| Crystal | Space group | Functional | Remark | Result |
|---|---|---|---|---|
| In0.0625Ga0.9375N/Al0.0625Ga0.9375N on GaN(0001) | - | ML-HSE06 + spin-orbit coupling | this method failed a lab check | valence band offset ΔEv (positive if lower in Al0.0625Ga0.9375N) 0.1 eV |
| ordered BeSn0.5Ge0.5P2 | No. 31 | ML-r²SCAN | - | mean κ_lat at 300 K with no phonon–isotope scattering (r2SCAN phonon BTE) 40 W/(m·K) |
| ordered Na0.5K0.5Se | No. 63 | ML-r²SCAN+U+rVV10 | - | formation enthalpy -1.0 eV atom⁻¹ |
| ZrAl10Tl8Cs2Si9O40 | No. 1 | ML-HSE | without LO-TO splitting | highest-frequency Γ mode without LO–TO splitting 1145 cm^-1 |
| Lu2B4N (112) | No. 71 | ML-r²SCAN | - | Ead of H using r²SCAN -0.9 eV |
| Sn5GaMg6 (10-1) | No. 10 | ML-r²SCAN | - | r2SCAN-calculated adsorption energy E_ads for COOH -1.2 eV |
| glassy Y/Al-doped Ga2O3 (7 cation % Y and 5 cation % Al) | - | ML-r²SCAN with HSE06's shift | a learned potential made the glass; this method failed a lab check | predicted Tauc gap 3.6 eV |
| Au5CoBaSb (112) | No. 123 | ML-RPBE | - | RPBE ΔE_ads(*H) 0.0 eV |
| glassy As-Ge-Al (37 at.% Ge and 12 at.% Al, balance As) | - | an ML model of a learned potential | - | density ρ 4.6 g cm⁻³ |
| Pt3Sn contact on ZnO (000-1) | - | ML-r²SCAN | - | interface energy E_int 1.0 J/m2 |
| NiSc2Ca | No. 11 | ML-HSE | - | predicted band gap 0.0 eV |
| SrTl3Cs3Br8 | No. 166 | ML-r²SCAN+rVV10 | - | electron effective mass 0.6 m0 |